Surrogate-model predictions

| formula | theory | remark | ideal work of separation [J/m^2] |
|---|---|---|---|
| P4/mcc TaTe4(100) on F-43m ZnSe(110) | ML-r2SCAN+rVV10 | this method failed a lab check: work of separation | 0.26 |
| hexagonal Ru₂B₃ (101̄0) on cubic Ir₃Ge₇ (110) | ML-r2SCAN+rVV10 | - | 3.02 |
| orthorhombic CrB (010) on SnSe (010) (Cmcm) | ML-r2SCAN+rVV10 | this method failed a lab check: work of separation | 2.1 |
| R-3 CrCl3(0001) on R-3 CaPtF6(01-12) | ML-r2SCAN+rVV10 | - | 0.24 |
| face-centered cubic Rh (110) on cubic CuI (110) | ML-r2SCAN+rVV10 | this method failed a lab check: work of separation | 1.73 |
| hexagonal Ho (0001) on orthorhombic CsS (010) | ML-r2SCAN+rVV10 | this method failed a lab check: work of separation | 1.65 |
| NaCl-type HgPo (110) on cubic LaZn (110) | ML-r2SCAN+rVV10 | - | 2.14 |
| CrB-type TaB (111) on tetragonal Zr₂Si (101) | ML-r2SCAN+rVV10 | - | 3.96 |
| cubic PrB₆ (111) on monoclinic Ni₃Sn₄ (100) | ML-r2SCAN+rVV10 | - | 2.13 |
| rhombohedral KPrS₂ (0001) on rhombohedral Bi₂Te₃ (0001) | ML-r2SCAN+rVV10 | - | 0.31 |
| Cmmm CdUO4(010) on I4/mmm Ba2ZrS4(001) | ML-r2SCAN+rVV10 | - | 0.61 |
| P-Ti₃AlC (111) on cubic ScAl₃ (111) | ML-r2SCAN+rVV10 | - | 4.06 |
| rhombohedral perovskite LaCuO₃ (101̄4) on monoclinic Nb₂Se (100) | ML-r2SCAN+rVV10 | - | 3.21 |
| hexagonal MnTe (0001) on tetragonal LaOF (101) | ML-r2SCAN+rVV10 | - | 0.51 |
| body-centered cubic Ta (100) on B2 TmTl (110) | ML-r2SCAN+rVV10 | - | 2.76 |
| I4/mcm CoSn2(101) on I41/amd Sn(110) | ML-r2SCAN+rVV10 | - | 1.53 |
| tetragonal Mo₅Ge₃ (110) on tetragonal CuAl₂ (101) | ML-r2SCAN+rVV10 | - | 3.22 |
| orthorhombic Pd₃S (001) on scheelite-type CaZnF₄ (101) | ML-r2SCAN+rVV10 | this method failed a lab check: work of separation | 0.75 |
| cubic NiMnSb (110) on fcc Cu (100) | ML-r2SCAN+rVV10 | - | 2.45 |
| I4/mcm W2B(211) on P4/nmm PbClF(001) | ML-r2SCAN+rVV10 | this method failed a lab check: work of separation | 0.94 |
| α-V₃S (110) on NaCl-type TbAs (100) | ML-r2SCAN+rVV10 | - | 1.88 |
| P4/mmm CoPt(101) on Pnma GeS(100) | ML-r2SCAN+rVV10 | this method failed a lab check: work of separation | 1.23 |
| cubic PbSe (100) on hexagonal BN (0001) | ML-r2SCAN+rVV10 | - | 0.34 |
| orthorhombic Ag₃Sn (001) on tetragonal Ta₂Ni (110) | ML-r2SCAN+rVV10 | - | 3.27 |